Machine-learning estimates, not calculations

The yttrium–chlorine complex (Y<sub>Al</sub>–Cl<sub>i</sub>) in θ-Al<sub>2</sub>O<sub>3</sub> [C2/m, monoclinic] was studied in ML-predicted hybrid DFT (HSE06) (remark: shallow levels aren't counted), where its transition level above valence band (0/-1) equals 3.87 eV.

Within surrogate hybrid DFT (HSE06), the sodium–yttrium complex (Na<sub>Hf</sub>–Y<sub>Hf</sub>) in Hf1 O2 [Pca2<sub>1</sub>, orthorhombic] (remark: shallow levels aren't counted) is found to have a transition level above valence band (-2/-4) of 1.83 eV.

The oxygen–tin complex (O<sub>Si</sub>–Sn<sub>Ge</sub>) in zinc-blende Si<sub>0.5</sub>Ge<sub>0.5</sub> [F-43m, cubic] (long-range-ordered alloy) was studied in ML-predicted hybrid DFT (HSE06) (remark: shallow levels aren't counted), where its transition level above valence band (0/-1) equals 1.01 eV.

The iodine–nitrogen complex (I<sub>O</sub>–N<sub>i</sub>) in cassiterite (SnO<sub>2</sub>) was studied in ML-hybrid DFT (HSE06) (remark: shallow levels aren't counted), where its transition level above valence band (+3/+2) equals 0.68 eV.

La on Zr's site next to Li on Hf's site in HfZrO4 [Pc] (an ordered alloy) was studied in ML-estimated hybrid DFT (HSE06) (remark: shallow levels aren't counted), where its transition level above valence band (-1/-2) equals 1.49 eV.

The nickel–vacancy complex (Ni<sub>Zr</sub>–V<sub>O</sub>) in monoclinic ZrO<sub>2</sub> [P2<sub>1</sub>/c, monoclinic] was studied in ML-hybrid DFT (HSE06) (remark: shallow levels aren't counted), where its transition level above valence band (0/-1) equals 4.18 eV.

Within ML-predicted hybrid DFT (HSE06), the phosphorus–vacancy complex (P<sub>Ga</sub>–V<sub>Ga</sub>) in beta-Ga<sub>2</sub>O<sub>3</sub> [C2/m, monoclinic] (remark: shallow levels aren't counted) is found to have a transition level above valence band (0/-1) of 1.6 eV.

The sodium–silicon complex (Na<sub>Ga</sub>–Si<sub>Ga</sub>) in wurtzite GaN [P6<sub>3</sub>mc, hexagonal] was studied in ML-hybrid DFT (HSE06) (remark: shallow levels aren't counted), where its transition level above valence band (0/-1) equals 0.8 eV.

Hf on Si's site next to a vacancy of N in β-Si3N4 [P63/m] was studied in ML-predicted hybrid DFT (HSE06) (remark: shallow levels aren't counted), where its transition level above valence band (-2/-3) equals 5.2 eV.

O on Si's site next to interstitial N in α-quartz SiO2 [P3221] was studied in estimated hybrid DFT (HSE06) (remark: shallow levels aren't counted), where its transition level above valence band (0/-1) equals 4.35 eV.

Within ML-predicted hybrid DFT (HSE06), the scandium–vacancy complex (Sc<sub>C</sub>–V<sub>C</sub>) in diamond (C) (remark: shallow levels aren't counted) is found to have a transition level above valence band (0/-1) of 1.78 eV.

The selenium–vacancy complex (Se<sub>As</sub>–V<sub>Ga</sub>) in cubic GaAs was studied in ML-estimated hybrid DFT (HSE06) (remark: shallow levels aren't counted), where its transition level above valence band (0/-1) equals 0.23 eV.